# Output of a DFT surrogate for known or invented materials

With ML-DFT (r2SCAN), we obtain for Ca$_{4}$AgGe$_{3}$ (P2/c, #13) a unscreened plasma energy of free electrons of 2.1 eV.
Calculations on BaHoAu2Sb2 (Fmmm) with ML-r2SCAN+rVV10 yield a unscreened plasma energy of free electrons of 2.3 eV.
Calculations on La$_{2}$ScZn$_{3}$Co$_{4}$ (P-4m2, #115) with ML-DFT (r2SCAN) yield a unscreened plasma energy of free electrons of 2.4 eV.
With ML-DFT (r2SCAN), we obtain for HfAu$_{6}$C$_{6}$ (Immm, #71) a unscreened plasma energy of free electrons of 3.8 eV.
With ML-DFT (r2SCAN), we obtain for SrLa$_{2}$Ru (P2/m, #10) a unscreened plasma energy of free electrons of 2.2 eV.
Calculations on YRe4Si2 (P42/mnm) with ML-DFT (r2SCAN) yield a unscreened plasma energy of free electrons of 3.7 eV.
With ML-DFT (r2SCAN), we obtain for ordered Pt$_{3}$Al$_{0.25}$Ga$_{0.75}$ (P4/mmm, #123) a unscreened plasma energy of free electrons of 4.0 eV.
With ML-DFT (r2SCAN), we obtain for La$_{15}$CoPd$_{6}$Ru$_{2}$ (P4/mmm, #123) a unscreened plasma energy of free electrons of 2.4 eV.